Compound  Space group  Functional  Bulk modulus B_0 [GPa]
U4Ir4VAl  P2/m  ML-r2SCAN  158